Estimated by a model fitted to DFT

Task: estimate the estimated hybrid DFT (HSE06) result for Re substituting for Zr neighboring Ga substituting for Zr (ReZr–GaZr) in monoclinic ZrO<sub>2</sub>.
Answer: pair binding energy ((Ga<sub>Zr</sub>–Re<sub>Zr</sub>)<sup>+2</sup> from Ga<sub>Zr</sub><sup>-1</sup> + Re<sub>Zr</sub><sup>+3</sup>, isolated defects minus complex) 0.93 eV

Q: What does ML-estimated hybrid DFT (HSE06) give for Ti substituting for Hf neighboring As substituting for O (TiHf–AsO) in HfZrO<sub>4</sub> in Pc, monoclinic (atomically ordered alloy)?
A: The pair binding energy ((As<sub>O</sub>–Ti<sub>Hf</sub>)<sup>+3</sup> from As<sub>O</sub><sup>+3</sup> + Ti<sub>Hf</sub><sup>0</sup>, isolated defects minus complex) is 1.43 eV.

Q: What does estimated hybrid DFT (HSE06) give for vanadium substituting for Ge neighboring B substituting for Si in zincblende SiGe in F-43m, cubic (atomically ordered alloy)?
A: The pair binding energy (neutral defects, isolated defects minus complex) is 1.43 eV.

Q: What does ML-hybrid DFT (HSE06) give for a Cr interstitial defect neighboring Ga substituting for Ge (Cr<sub>i</sub>–Ga<sub>Ge</sub>) in rutile GeO<sub>2</sub> in P4<sub>2</sub>/mnm, tetragonal?
A: The pair binding energy (E<sub>F</sub> = E<sub>v</sub> + E<sub>g</sub>/2, isolated defects minus complex) is 1.13 eV.

Q: What does surrogate hybrid DFT (HSE06) give for Ta on W's site next to Ti on W's site in 2H-WS2 in P63/mmc?
A: The pair binding energy ((Ta<sub>W</sub>–Ti<sub>W</sub>)<sup>-2</sup> from Ta<sub>W</sub><sup>-1</sup> + Ti<sub>W</sub><sup>-1</sup>, isolated defects minus complex) is -0.57 eV.

Q: What does ML-predicted hybrid DFT (HSE06) give for a Co interstitial defect neighboring a C interstitial defect (Co<sub>i</sub>–C<sub>i</sub>) in diamond-cubic Ge in Fd-3m, cubic?
A: The pair binding energy (n-type limit, E<sub>F</sub> = E<sub>c</sub>, isolated defects minus complex) is 1.08 eV.

Q: What does ML-hybrid DFT (HSE06) give for Zr substituting for Mo neighboring P substituting for S (ZrMo–PS) in 2H-MoS<sub>2</sub>?
A: The pair binding energy ((P<sub>S</sub>–Zr<sub>Mo</sub>)<sup>-3</sup> from P<sub>S</sub><sup>-1</sup> + Zr<sub>Mo</sub><sup>-2</sup>, isolated defects minus complex) is -1.15 eV.

Task: estimate the ML-estimated hybrid DFT (HSE06) result for Al on N's site next to interstitial N in wurtzite AlN in P63mc.
Answer: pair binding energy (neutral defects, isolated defects minus complex) 4.24 eV

Task: estimate the surrogate hybrid DFT (HSE06) result for Na substituting for Al neighboring B substituting for Al (NaAl–BAl) in θ-Al<sub>2</sub>O<sub>3</sub> in C2/m, monoclinic.
Answer: pair binding energy (n-type limit, E<sub>F</sub> = E<sub>c</sub>, isolated defects minus complex) 0.42 eV

Q: What does surrogate hybrid DFT (HSE06) give for Ga substituting for O neighboring Fe substituting for Si (GaO–FeSi) in Si<sub>2</sub>N<sub>2</sub>O in Cmc2<sub>1</sub>, orthorhombic?
A: The pair binding energy ((Fe<sub>Si</sub>–Ga<sub>O</sub>)<sup>-1</sup> from Fe<sub>Si</sub><sup>-1</sup> + Ga<sub>O</sub><sup>0</sup>, isolated defects minus complex) is 1.53 eV.

Q: What does surrogate hybrid DFT (HSE06) give for a H interstitial defect neighboring P substituting for Si (H<sub>i</sub>–P<sub>Si</sub>) in α-quartz SiO<sub>2</sub>?
A: The pair binding energy ((P<sub>Si</sub>–H<sub>i</sub>)<sup>+2</sup> from P<sub>Si</sub><sup>+1</sup> + H<sub>i</sub><sup>+1</sup>, isolated defects minus complex) is -1.18 eV.

Task: estimate the ML-estimated hybrid DFT (HSE06) result for Cl on Si's site next to P on C's site in 4H-SiC in P63mc.
Answer: pair binding energy ((Cl<sub>Si</sub>–P<sub>C</sub>)<sup>+4</sup> from Cl<sub>Si</sub><sup>+3</sup> + P<sub>C</sub><sup>+1</sup>, isolated defects minus complex) -1.3 eV

Q: What does ML-hybrid DFT (HSE06) give for F on O's site next to interstitial Ni in HfO2 in Pca21?
A: The pair binding energy (neutral defects, isolated defects minus complex) is 0.8 eV.

Task: estimate the ML-estimated hybrid DFT (HSE06) result for Se on O's site next to interstitial Be in beta-Ga2O3 in C2/m.
Answer: pair binding energy (neutral defects, isolated defects minus complex) 0.19 eV

Q: What does estimated hybrid DFT (HSE06) give for Sb substituting for Zn neighboring N substituting for O (SbZn–NO) in B4 ZnO?
A: The pair binding energy (E<sub>F</sub> = E<sub>v</sub> + E<sub>g</sub>/2, isolated defects minus complex) is 2.32 eV.

Q: What does ML-estimated hybrid DFT (HSE06) give for Ag substituting for Y neighboring Ag substituting for Y (AgY–AgY) in cubic Y<sub>2</sub>O<sub>3</sub>?
A: The pair binding energy (neutral defects, isolated defects minus complex) is 1.09 eV.

Q: What does ML-hybrid DFT (HSE06) give for S substituting for O neighboring S substituting for O (SO–SO) in MgO in Fm-3m, cubic?
A: The pair binding energy ((S<sub>O</sub>–S<sub>O</sub>)<sup>+2</sup> from S<sub>O</sub><sup>+1</sup> + S<sub>O</sub><sup>+1</sup>, isolated defects minus complex) is 1.39 eV.

Q: What does ML-estimated hybrid DFT (HSE06) give for Y substituting for Ga neighboring Be substituting for Ga (YGa–BeGa) in wurtzite GaN?
A: The pair binding energy ((Be<sub>Ga</sub>–Y<sub>Ga</sub>)<sup>-1</sup> from Be<sub>Ga</sub><sup>-1</sup> + Y<sub>Ga</sub><sup>0</sup>, isolated defects minus complex) is 0.2 eV.

Q: What does ML-estimated hybrid DFT (HSE06) give for a Cr interstitial defect neighboring a Cr interstitial defect (Cr<sub>i</sub>–Cr<sub>i</sub>) in diamond cubic Si in Fd-3m, cubic?
A: The pair binding energy ((Cr<sub>i</sub>–Cr<sub>i</sub>)<sup>0</sup> from Cr<sub>i</sub><sup>0</sup> + Cr<sub>i</sub><sup>0</sup>, isolated defects minus complex) is 0.98 eV.

Task: estimate the ML-hybrid DFT (HSE06) result for Sr substituting for Ga neighboring Na substituting for Ga (SrGa–NaGa) in zincblende GaAs.
Answer: pair binding energy (p-type limit, E<sub>F</sub> = E<sub>v</sub>, isolated defects minus complex) 0.62 eV

Task: estimate the ML-predicted hybrid DFT (HSE06) result for a Mn interstitial defect neighboring Ge substituting for La (Mn<sub>i</sub>–Ge<sub>La</sub>) in hexagonal La<sub>2</sub>O<sub>3</sub> in P-3m1, trigonal.
Answer: pair binding energy (neutral defects, isolated defects minus complex) 2.12 eV

Q: What does surrogate hybrid DFT (HSE06) give for a Ni interstitial defect neighboring substitutional As (Ni<sub>i</sub>–As<sub>C</sub>) in diamond (C)?
A: The pair binding energy ((As<sub>C</sub>–Ni<sub>i</sub>)<sup>-1</sup> from As<sub>C</sub><sup>0</sup> + Ni<sub>i</sub><sup>-1</sup>, isolated defects minus complex) is 2.64 eV.

Q: What does ML-hybrid DFT (HSE06) give for N substituting for Te neighboring Mo substituting for Cd (NTe–MoCd) in sphalerite-type CdTe?
A: The pair binding energy ((Mo<sub>Cd</sub>–N<sub>Te</sub>)<sup>0</sup> from Mo<sub>Cd</sub><sup>+1</sup> + N<sub>Te</sub><sup>-1</sup>, isolated defects minus complex) is 0.56 eV.

Task: estimate the surrogate hybrid DFT (HSE06) result for Sn substituting for W neighboring Hf substituting for W (SnW–HfW) in 2H-WSe<sub>2</sub>.
Answer: pair binding energy ((Hf<sub>W</sub>–Sn<sub>W</sub>)<sup>-3</sup> from Hf<sub>W</sub><sup>-2</sup> + Sn<sub>W</sub><sup>-1</sup>, isolated defects minus complex) -0.7 eV

Q: What does surrogate hybrid DFT (HSE06) give for Ga substituting for Zr neighboring Ca substituting for Zr (GaZr–CaZr) in ZrSiO<sub>4</sub> in I4<sub>1</sub>/amd, tetragonal?
A: The pair binding energy ((Ca<sub>Zr</sub>–Ga<sub>Zr</sub>)<sup>-2</sup> from Ca<sub>Zr</sub><sup>-1</sup> + Ga<sub>Zr</sub><sup>-1</sup>, isolated defects minus complex) is 0.35 eV.

Q: What does ML-estimated hybrid DFT (HSE06) give for W on In's site next to interstitial K in bixbyite In2O3 in Ia-3?
A: The pair binding energy (neutral defects, isolated defects minus complex) is -0.58 eV.

Q: What does ML-predicted hybrid DFT (HSE06) give for Ge on Si's site next to interstitial C in beta-Si3N4 in P63/m?
A: The pair binding energy ((Ge<sub>Si</sub>–C<sub>i</sub>)<sup>-1</sup> from Ge<sub>Si</sub><sup>0</sup> + C<sub>i</sub><sup>-1</sup>, isolated defects minus complex) is 0.35 eV.

Task: estimate the estimated hybrid DFT (HSE06) result for Sb substituting for Al neighboring Mn substituting for Al (SbAl–MnAl) in rhombohedral LaAlO<sub>3</sub> in R-3c, rhombohedral.
Answer: pair binding energy (neutral defects, isolated defects minus complex) 1.34 eV

Task: estimate the ML-hybrid DFT (HSE06) result for Ga on B's site next to Se on N's site in h-BN in P63/mmc.
Answer: pair binding energy (neutral defects, isolated defects minus complex) 1.65 eV

Q: What does ML-estimated hybrid DFT (HSE06) give for a vanadium interstitial defect neighboring Si substituting for In in InGaZnO<sub>4</sub> in P2/m, monoclinic (atomically ordered alloy)?
A: The pair binding energy ((Si<sub>In</sub>–vanadium<sub>i</sub>)<sup>+1</sup> from Si<sub>In</sub><sup>+1</sup> + vanadium<sub>i</sub><sup>0</sup>, isolated defects minus complex) is 0.63 eV.